# Machine-learning estimates for possibly hypothetical materials

Task: estimate the ML-DD-RSH-CAM result for interstitial lead in NiPbO₃ (R3̄) (remark: further charges may be stable).
Answer: ε(+1/0) − Ev 2.22 eV

Task: estimate the ML-r2SCAN+rVV10 with HSE06 band edges result for interstitial selenium in ordered Hg₀.₂₅Zn₀.₇₅Se (Pmn2₁) (remark: further charges may be stable).
Answer: ε(+1/0) − Ev 0.35 eV

Task: estimate the ML-DD-RSH-CAM result for interstitial H in CaTi2O5 (Pbam) (remark: further charges may be stable).
Answer: ε(+1/0) − Ev 4.41 eV

Q: What does ML-r2SCAN with HSE06 band edges give for barium-site lanthanum in BaTaF₇ (Pa3̄) (remark: further charges may be stable)?
A: The ε(+1/0) − Ev is 6.75 eV.

Q: What does ML-DD-RSH-CAM give for F on Se's site in GeSe2 (I-42d) (remark: further charges may be stable)?
A: The ε(+1/0) − Ev is 1.37 eV.

Task: estimate the ML-HSE06 result for Pt on Cu's site in CuAlO2 (R-3m) (remark: further charges may be stable).
Answer: ε(+1/0) − Ev 0.98 eV

Q: What does ML-HSE06 give for selenium-site chlorine in Gd₂TiSe₅ (Pnma) (remark: further charges may be stable)?
A: The ε(+1/0) − Ev is 1.19 eV.

Task: estimate the ML-HSE06 result for phosphorus-site tellurium in Ac₆AsP₅ (C2/m) (remark: further charges may be stable).
Answer: ε(+1/0) − Ev 0.42 eV

Task: estimate the ML-HSE06 result for silicon-site antimony in Be₇Si₆As₉P₅ (P3m1) (remark: further charges may be stable).
Answer: ε(+1/0) − Ev 1.03 eV

Q: What does ML-r2SCAN with HSE06 band edges give for lanthanum-site zirconium in LaVO₄ (I4₁/amd) (remark: further charges may be stable)?
A: The ε(+1/0) − Ev is 3.66 eV.

Q: What does ML-HSE06 give for zirconium-site niobium in ZrMo₂O₈ (C2/c) (remark: further charges may be stable)?
A: The ε(+1/0) − Ev is 3.42 eV.

Q: What does ML-HSE06 give for Al vacancy in Al2AsP (R3m) (remark: further charges may be stable)?
A: The ε(+1/0) − Ev is 0.81 eV.

Task: estimate the ML-HSE06 result for interstitial N in HfVN2 (I41/amd) (remark: further charges may be stable).
Answer: ε(+1/0) − Ev 0.48 eV

Q: What does ML-HSE06 give for interstitial silicon in Al₂SiSeS₄ (Imm2) (remark: further charges may be stable)?
A: The ε(+1/0) − Ev is 1.64 eV.

Q: What does ML-HSE06 give for oxygen-site nitrogen in FeO₂ (P1) (remark: further charges may be stable)?
A: The ε(+1/0) − Ev is 0.86 eV.

Task: estimate the ML-DD-RSH-CAM result for interstitial hydrogen in BiRuSe (P2₁/c) (remark: further charges may be stable).
Answer: ε(+1/0) − Ev 0.84 eV